Estimates for ideal, clean interfaces

We ran surrogate r2SCAN+rVV10 on P21/c Pd7Se2 (001) on top of Fm-3m LiCl (100) (remark: this method failed a lab check: work of separation) and found that its work of separation is 0.43 J/m².